Estimates for ideal, clean interfaces

| Crystal | Method | Remark | Work of separation [J/m²] |
|---|---|---|---|
| Au(001) on RhSi(001) (FeSi structure) | ML-r2SCAN+rVV10 | this method has passed no lab check, and failed one on pairs that react | 2.39 |
| film of PdSb2(100) (Pa-3) on SnO2(100) (P42/mnm) | ML-r2SCAN+rVV10 | this method failed a lab check: work of separation | 0.67 |
| film of HgPo(100) (Fm-3m) on Ba3In2O6(001) (I4/mmm) | ML-r2SCAN+rVV10 | this method failed a lab check: work of separation | 0.59 |
| film of LaSe(100) (Fm-3m) on BeS(100) (F-43m) | ML-r2SCAN+rVV10 | this method failed a lab check: work of separation | 1.15 |
| film of Zr5Te6(10-10) (P-3m1) on TaAs(101) (I41md) | ML-r2SCAN+rVV10 | - | 1.66 |
| film of PtSn(10-11) (P63/mmc) on YbHg(100) (Pm-3m) | ML-r2SCAN+rVV10 | - | 3.19 |
| film of Cu3Al(001) (Pmmn) on Nb3Pt(100) (Pm-3n) | ML-r2SCAN+rVV10 | - | 3.84 |
| film of TmTl(111) (Pm-3m) on Sb2TeSe2(0001) (R3m) | ML-r2SCAN+rVV10 | this method failed a lab check: work of separation | 1.76 |
| Sr(001) on TaB(111) | ML-r2SCAN+rVV10 | this method has passed no lab check, and failed one on pairs that react | 1.84 |
| P21/c Sr2B2O5(100) on I-42d ZnCN2(110) | ML-r2SCAN+rVV10 | - | 0.98 |
| film of CaMgC2O6(10-11) (R-3) on BaF2(110) (Fm-3m) | ML-r2SCAN+rVV10 | - | 0.64 |
| P63/mmc Li3P(10-10) on C2221 Y3TaO7(110) | ML-r2SCAN+rVV10 | - | 1 |
| I4/mmm K2HgO2(001) on P63/mmc LaSeF(10-10) | ML-r2SCAN+rVV10 | - | 0.28 |
| Hf(0001) on Re-terminated ReB2(0001) | ML-r2SCAN+rVV10 | this method has passed no lab check, and failed one on pairs that react | 5.08 |
| CuPd(110) on ZnF2(110) | ML-r2SCAN+rVV10 | this method failed a lab check: a work of adhesion's change between two substrates | 0.75 |
| film of NbRh3(111) (Pm-3m) on SiO2(10-10) (P3221) | ML-r2SCAN+rVV10 | this method failed a lab check: work of separation | 3.12 |
| film of Ti2C(100) (Fd-3m) on SrS2(112) (I4/mcm) | ML-r2SCAN+rVV10 | this method failed a lab check: work of separation | 2.74 |
| film of Fe(111) (Im-3m) on MoO2(001) (P42/mnm) | ML-r2SCAN+rVV10 | - | 2.62 |
| film of ScS(100) (Fm-3m) on Zr(10-10) (P63/mmc) | ML-r2SCAN+rVV10 | - | 1.92 |
| P42/mnm RuO2(101) on R-3m MgB9N(10-11) | ML-r2SCAN+rVV10 | this method failed a lab check: work of separation | 3.25 |
| film of MnIr(112) (P4/mmm) on SrTiO3(100) (Pm-3m) | ML-r2SCAN+rVV10 | this method failed a lab check: work of separation | 1.88 |
| Pm-3n Nb3Sn(110) on Fd-3m TiW(110) [bcc (110)] | ML-r2SCAN+rVV10 | - | 4.73 |
| film of ZrSi(111) (Cmcm) on NiS(11-20) (R3m) | ML-r2SCAN+rVV10 | - | 2.07 |
| film of B13C2(01-12) (R-3m) on Ta3N5(001) (Cmcm) | ML-r2SCAN+rVV10 | this method failed a lab check: work of separation | 3.44 |